Rough figures, taken from calculations and perturbed at random

{"compound": "4H-SiC", "system": "nearest-neighbor pair of a Si atom occupying a C site and As on the Si site", "method": "approximate HSE06", "remark": "As_Si–Si_C(+1) can rearrange into a lower defect; As_Si–Si_C can rearrange into a lower defect", "+1/-1 thermodynamic level below the CBM [eV]": -0.09}
{"compound": "bulk 2H-MoS2", "system": "fluorine replacing a sulfur atom beside carbon in place of one sulfur atom", "method": "approximate HSE06", "energy of the -1/-2 transition below the conduction band bottom [eV]": -0.15}
{"compound": "diamond cubic Si", "space_group": "Fd-3m", "system": "single P atom replacing Si adjacent to a single As atom replacing Si", "method": "approximate HSE06", "+2/+1 transition level relative to the CBM (downward) [eV]": 0.57}
{"compound": "monoclinic ZrO2", "system": "zirconium vacancy beside a Hf_Zr substitution", "method": "approximate HSE06", "remark": "the host may rearrange around Hf_Zr–v_Zr(-1); Hf_Zr–v_Zr can rearrange into a lower defect", "-1/-4 transition level relative to the CBM (downward) [eV]": 3.35}